Surrogate-model predictions for materials that may not exist (not simulated directly):

[ML-r2SCAN+rVV10] (111)-oriented triclinic C₉H₇ICuN₃O₂ surface (space group #2), from the bulk band edges: ionization potential (IP) = 4.48 eV
[ML-r²SCAN] monoclinic Mn₁₅Pd₃₆Rh₂₄F₅ (space group #15): estimated electronic band gap = 0.00 eV